Machine-learning estimates, not calculations

Calculations on a La_Zn substitution paired with Sn at a Zn site in wurtzite ZnO with ML-predicted HSE06 yield a binding energy evaluated at mid-gap of -0.81 eV.